Compound, Space group, System, Functional, Remark, Result
Na (110) grown on NdNbO4 (010), -, -, ML-r2SCAN+rVV10, this method failed a lab check, work per unit area to separate the interface into two free surfaces 0.51 J/m²
SrHfO3/K0.5Na0.5TaO3 on KTaO3(001), -, -, an ML model of a dielectric-dependent hybrid + SOC, this method failed a lab check, ΔE_v (SrHfO3 relative to K0.5Na0.5TaO3) -0.24 eV
monoclinic Cs5RbBr6, C2/m, -, ML-r2SCAN+rVV10, -, predicted VBM–CBM gap 4.93 eV
1L-h-BN on a Ta (100) electrode, -, -, ML-r2SCAN+rVV10, -, ideal work of separation (unrelaxed) 1.11 J/m²
YPd3/α-Ga2O3 (0001), -, -, ML-DFT-r2SCAN, -, interface energy per unit area -0.56 J/m²
rutile-structured MgF2 (110)–CoAl (110) interface, -, -, ML-r2SCAN+rVV10 with HSE06 band edges, -, electron injection barrier 2.85 eV
germanium in cobalt at 800 K, -, -, ML-DFT-r2SCAN, -, ΔG_seg at grain boundaries -0.32 eV
cubic ScNiSb, F-43m, "(110) surface plane, from the bulk band edges", ML-DFT-HSE06, -, valence band maximum below the vacuum level 3.99 eV
monoclinic Ag6Au5, Cm, (112) surface plane, ML-DFT-r2SCAN, -, surface energy σ 0.92 J/m²
1L-WSi2N4 on a Rh (100) electrode, -, -, ML-r2SCAN+rVV10 with HSE06 band edges, this method failed a lab check, electron injection barrier 1.03 eV
YGa on CdTe(110), -, -, ML-r2SCAN with HSE06 band edges, this method failed a lab check, electron injection barrier -0.13 eV
CdSe0.1875Te0.8125/Cd0.3125Mg0.6875Te on CdTe(001), -, -, ML-HSE06 + SOC, this method failed a lab check, ΔE_c (Cd0.3125Mg0.6875Te relative to CdSe0.1875Te0.8125) 0.84 eV
MgTe2 (100) grown on Zn3Mo2O9 (10-2), -, -, ML-r2SCAN+rVV10, this method failed a lab check, work per unit area to separate the interface into two free surfaces 0.65 J/m²
Ba2Nb2O7, Cmc21, interstitial H, ML-r2SCAN with HSE06 band edges, further charges may be stable, (0/+1) level relative to the valence band maximum 3.76 eV
tetragonal Rb2Y2SnS6, I4mm, -, ML-r2SCAN+rVV10, -, ΔH_f -1.68 eV per atom
tetragonal Er2TiAuSi2, P-4m2, -, ML-DFT-HSE06, 4f levels left out, predicted VBM–CBM gap 0.00 eV